Estimates for ideal, clean interfaces

ML-r²SCAN+rVV10 gives IrGe(001) grown on HoTe(100) an ideal work of separation of 1.8 J/m².

ML-r²SCAN+rVV10 predicts that Zr5Al3C(10-10) grown on BaWO4(001) (remark: this method failed a lab check: work of separation) has an ideal work of separation of 0.92 J/m².

ML-r²SCAN+rVV10 gives TbZn(110) grown on ZnSe(110) (remark: this method failed a lab check: work of separation) an ideal work of separation of 1.58 J/m².

ML-r²SCAN+rVV10 predicts that MgO(100) grown on Mg2Ge(110) has an ideal work of separation of 0.52 J/m².